Estimates, from a fitted model

Each compound, then its ML-estimated highest phonon frequency [cm⁻¹]
Na3Ge4Ag2F21 | 716
Tc1.9Re0.1O7 | 1080
CuTa2Ba3O9 [No. 164] | 818
WSmClO4 | 895
YLiCl4 | 304
In2Sr3N4 | 569
MnHf6I12 | 222
Tl3Sb2I9 | 150
Ba2LiZn4H2N5 | 1561
Cu4P6N12O | 1169
MnAsS3 | 410
Gd0.2Ce0.8CoO3 | 625
BaGeN2 | 823
FeNa2Ge4 | 313
CuRbS2O8 [No. 14] | 1284
Ni3ZrO3 | 593